Properties predicted by machine learning for known or invented materials:

Q: What does ML-HSE06 give for O vacancy in AlVO4 (space group I-4) (remark: further charges may be stable)?
A: The E(0/−) - E_VBM is 4.83 eV.